Surrogate-model predictions

At the estimated r2SCAN+rVV10 level, a film of Pt(111) on AlInN2(010) [wurtzite (10-10)] (remark: this method failed a lab check: work of separation) shows a work of separation of 2.69 J/m².
At the estimated r2SCAN+rVV10 level, a film of AlTaO4(010) on PbTe(100) shows a work of separation of 0.74 J/m².
At the estimated r2SCAN+rVV10 level, a film of Ag(110) on BaSnO3(100) (remark: this method failed a lab check: work of separation) shows a work of separation of 1.35 J/m².
At the estimated r2SCAN+rVV10 level, a film of TiAl(001) on LaTe(100) shows a work of separation of 1.91 J/m².
At the estimated r2SCAN+rVV10 level, a film of ZrB12(100) on ScS(100) shows a work of separation of 2.44 J/m².
According to estimated r2SCAN+rVV10, a film of ScPt(111) on FeP2(101) (remark: this method failed a lab check: work of separation) has a work of separation of 2.78 J/m².
At the estimated r2SCAN+rVV10 level, a film of β-Co(110) on Pb3O4(110) (remark: this method failed a lab check: work of separation) shows a work of separation of 2.04 J/m².
According to estimated r2SCAN+rVV10, Fm-3m NdTe(100) on Pm-3m AuZn(100) has a work of separation of 1.67 J/m².